Machine-learning estimates, not calculations

diamond-cubic Ge, diffusion of germanium-site tantalum via germanium vacancies, q=+2 by estimated r²SCAN -> migration barrier 1.61 eV